Surrogate-model predictions

When ErMg(111) (Pm-3m) on top of PtAl(111) (P213) is calculated with ML-predicted r2SCAN+rVV10, the work of interfacial separation is 3.6 J/m².
We ran ML-predicted r2SCAN+rVV10 on CuPd(110) on PbF2(110) (fluorite structure) (remark: this method failed a lab check: a work of adhesion's change between two substrates) and found that its work of separation (WoS) is 0.7 J/m².
When actinium dihydride (111) (Fm-3m) on top of CoGa(110) (Pm-3m) is calculated with ML-predicted r2SCAN+rVV10, the work of interfacial separation is 1.9 J/m².
When ScPt(111) (Pm-3m) on top of cesium peroxide (011) (Immm) is calculated with ML-predicted r2SCAN+rVV10 (remark: this method failed a lab check: work of separation), the work of interfacial separation is 0.6 J/m².
When NbRh3(100) (Pm-3m) on top of cadmium cyanamide (11-20) (R-3m) is calculated with ML-predicted r2SCAN+rVV10 (remark: this method failed a lab check: work of separation), the work of interfacial separation is 2 J/m².
We ran ML-predicted r2SCAN+rVV10 on CaZnF4(101) (I41/a) on top of RbNdSe2(10-14) (R-3m) and found that its work of interfacial separation is 0.9 J/m².
We ran ML-predicted r2SCAN+rVV10 on vanadium(110) deposited on corundum-type indium oxide (11−20) (remark: this method failed a lab check: a work of adhesion's change between two substrates) and found that its work of separation (WoS) is 4.3 J/m².
We ran ML-predicted r2SCAN+rVV10 on HoRh(111) (Pm-3m) on top of lutetium(10-11) (P63/mmc) and found that its work of interfacial separation is 3.4 J/m².
We ran ML-predicted r2SCAN+rVV10 on Pd7Se4(110) (P21212) on top of zinc germanium nitride (100) (Pna21) (remark: this method failed a lab check: work of separation) and found that its work of interfacial separation is 1.7 J/m².
We ran ML-predicted r2SCAN+rVV10 on cerium(001) deposited on TaN-terminated ditantalum nitride (11−21) (remark: this method has passed no lab check, and failed one on pairs that react) and found that its work of separation (WoS) is 2.9 J/m².
We ran ML-predicted r2SCAN+rVV10 on nickel diantimonide (010) (Pnnm) on top of titanium trialuminide (001) (I4/mmm) and found that its work of interfacial separation is 2.3 J/m².
When tantalum ditelluride (20-1) (C2/m) on top of HfRu(100) (Pm-3m) is calculated with ML-predicted r2SCAN+rVV10, the work of interfacial separation is 2.3 J/m².
We ran ML-predicted r2SCAN+rVV10 on copper gallium diselenide (101) (I-42d) on top of beryllium telluride (110) (F-43m) and found that its work of interfacial separation is 0.3 J/m².
When thorium mononitride (111) (Fm-3m) on top of copper selenophosphate (010) (Pmn21) is calculated with ML-predicted r2SCAN+rVV10 (remark: this method failed a lab check: work of separation), the work of interfacial separation is 3.4 J/m².
When Ti3InN(111) (Pm-3m) on top of Ba2TiSi2O8(110) (P4bm) is calculated with ML-predicted r2SCAN+rVV10 (remark: this method failed a lab check: work of separation), the work of interfacial separation is 1.9 J/m².
When Ru(0001) on Ca-ended CaSnO3(010) (orthorhombic perovskite structure) is calculated with ML-predicted r2SCAN+rVV10 (remark: this method failed a lab check: a work of adhesion's change between two substrates), the work of separation (WoS) is 1.2 J/m².
When strontium cyanamide (01-12) (R-3m) on top of magnesium aluminate (110) (Fd-3m) is calculated with ML-predicted r2SCAN+rVV10, the work of interfacial separation is 1.1 J/m².
We ran ML-predicted r2SCAN+rVV10 on P-62m CaP(10-10) on F-43m GaP(110) and found that its work of interfacial separation is 1.2 J/m².
We ran ML-predicted r2SCAN+rVV10 on Fm-3m LaH2(110) on C2/m Ga2O3(100) (remark: this method failed a lab check: work of separation) and found that its work of interfacial separation is 1.1 J/m².
We ran ML-predicted r2SCAN+rVV10 on Pmmn Cu3Al(001) on P42/mnm ZnF2(110) (remark: this method failed a lab check: work of separation) and found that its work of interfacial separation is 0.7 J/m².
We ran ML-predicted r2SCAN+rVV10 on iridium oxide (100) (P42/mnm) on top of copper(II) sulfide (0001) (P63/mmc) and found that its work of interfacial separation is 1.5 J/m².
When Ti3O(10-11) (P-31c) on top of YbHg(110) (Pm-3m) is calculated with ML-predicted r2SCAN+rVV10, the work of interfacial separation is 2.3 J/m².
We ran ML-predicted r2SCAN+rVV10 on tungsten disilicide (110) (I4/mmm) on top of magnesium antimonide (10-11) (P-3m1) (remark: this method failed a lab check: work of separation) and found that its work of interfacial separation is 1.5 J/m².
When P6/mmm YB2(10-10) on Fm-3m LiBr(110) is calculated with ML-predicted r2SCAN+rVV10 (remark: this method failed a lab check: work of separation), the work of interfacial separation is 0.7 J/m².
When titanium(0001) (P63/mmc) on top of tin dioxide (101) (P42/mnm) is calculated with ML-predicted r2SCAN+rVV10 (remark: this method failed a lab check: work of separation), the work of interfacial separation is 6.4 J/m².
When P-6m2 NbN(10-11) on C2/m CuAl(10-1) is calculated with ML-predicted r2SCAN+rVV10, the work of interfacial separation is 3 J/m².
We ran ML-predicted r2SCAN+rVV10 on iridium(001) deposited on K-terminated potassium magnesium fluoride (001) (remark: this method failed a lab check: a work of adhesion's change between two substrates) and found that its work of separation (WoS) is 0.4 J/m².
We ran ML-predicted r2SCAN+rVV10 on molybdenum(110) (Im-3m) on top of cadmium telluride (100) (F-43m) (remark: this method failed a lab check: work of separation) and found that its work of interfacial separation is 1.9 J/m².
We ran ML-predicted r2SCAN+rVV10 on copper(I) iodide (110) (F-43m) on top of praseodymium nitride (100) (Fm-3m) and found that its work of interfacial separation is 0.4 J/m².
We ran ML-predicted r2SCAN+rVV10 on YNi2(100) (Fd-3m) on top of cadmium sulfide (11-20) (P63mc) (remark: this method failed a lab check: work of separation) and found that its work of interfacial separation is 2.5 J/m².
When aluminum phosphide (110) (F-43m) on top of tin dioxide (100) (P42/mnm) is calculated with ML-predicted r2SCAN+rVV10, the work of interfacial separation is 1.6 J/m².
When P42/n Nb3Si(110) on Pnma TiSi(110) is calculated with ML-predicted r2SCAN+rVV10, the work of interfacial separation is 4.3 J/m².